{"formula": "ferroelectric orthorhombic HfO2(210)/cubic La2O3(110) heterostructure", "xc": "ML-r2SCAN+rVV10 with HSE06 band edges", "valence offset (film less substrate) [eV]": -0.26}
{"formula": "cubic Cs2PtCl6(100)/cubic PbTe(100) heterostructure", "xc": "ML-r2SCAN+rVV10 with HSE06 band edges", "valence offset (film less substrate) [eV]": -2.12}
{"formula": "cubic MgAl2O4(100)/orthorhombic La3TaO7(001) heterostructure", "xc": "ML-r2SCAN+rVV10 with HSE06 band edges", "valence offset (film less substrate) [eV]": -1.21}
{"formula": "zinc-blende ZnTe(110)/tetragonal BiOF(001) heterostructure", "xc": "ML-r2SCAN+rVV10 with HSE06 band edges", "valence offset (film less substrate) [eV]": 3.03}
{"formula": "F-43m TiPtGe(110) on I-42d CdSnP2(100)", "xc": "ML-r2SCAN+rVV10 with HSE06 band edges", "valence offset (film less substrate) [eV]": 0.34}
{"formula": "trigonal ZrS2(0001)/rhombohedral CdCl2(0001) heterostructure, fit 2", "xc": "ML-r2SCAN+rVV10 with HSE06 band edges", "valence offset (film less substrate) [eV]": 2.00}
{"formula": "orthorhombic P(010)/orthorhombic CaCl2(100) heterostructure", "xc": "ML-r2SCAN+rVV10 with HSE06 band edges", "valence offset (film less substrate) [eV]": 4.31}
{"formula": "I-42d AgAlS2(110) on I4/mmm Ba2ZrS4(101)", "xc": "ML-r2SCAN+rVV10 with HSE06 band edges", "valence offset (film less substrate) [eV]": -0.01}
{"formula": "P63/mmc LiNbO2(0001) on Pnma SrCaSn(001)", "xc": "ML-r2SCAN+rVV10 with HSE06 band edges", "valence offset (film less substrate) [eV]": -1.29}
{"formula": "cubic BaF2(110)/rhombohedral SrNiF6(11-20) heterostructure", "xc": "ML-r2SCAN+rVV10 with HSE06 band edges", "valence offset (film less substrate) [eV]": 1.31}
{"formula": "tetragonal InGaP2(112) [zincblende (110)]/triclinic HfZrO4(001) [baddeleyite (001)] heterostructure", "xc": "ML-r2SCAN+rVV10 with HSE06 band edges", "valence offset (film less substrate) [eV]": 2.93}
{"formula": "R-3m RbHoO2(10-14) on P-31m BaSb2O6(11-20)", "xc": "ML-r2SCAN+rVV10 with HSE06 band edges", "remark": "4f levels left out", "valence offset (film less substrate) [eV]": 1.55}
{"formula": "orthorhombic CaTiO3(100)/rhombohedral KLaO2(10-14) heterostructure, fit 2", "xc": "ML-r2SCAN+rVV10 with HSE06 band edges", "valence offset (film less substrate) [eV]": -1.18}
{"formula": "hexagonal GaN(11-20)/tetragonal LuPO4(100) heterostructure", "xc": "ML-r2SCAN+rVV10 with HSE06 band edges", "valence offset (film less substrate) [eV]": 2.29}
{"formula": "Pnnm PtO2(010) on R3m GeTe(11-20)", "xc": "ML-r2SCAN+rVV10 with HSE06 band edges", "valence offset (film less substrate) [eV]": -1.20}
{"formula": "P42/nmc ZrO2(101) on P-3m1 BaMg2Bi2(0001)", "xc": "ML-r2SCAN+rVV10 with HSE06 band edges", "valence offset (film less substrate) [eV]": -4.77}